monoclinic Cr5HfO14 (Pc); ML-r2SCAN+U; CB1–CB2 separation within the CBM spin channel: 0.00 eV
Ca4Mn2Ga2O11 (Fmmm); ML-r2SCAN+U; CB1–CB2 separation within the CBM spin channel: 0.15 eV
monoclinic Au13Br3CuH15O5 (Pc); ML-r2SCAN+rVV10; CB1–CB2 separation within the CBM spin channel: 0.15 eV
Na6Ce2Tl2MoBr18 (C2); ML-r2SCAN+U+rVV10; CB1–CB2 separation within the CBM spin channel: 0.48 eV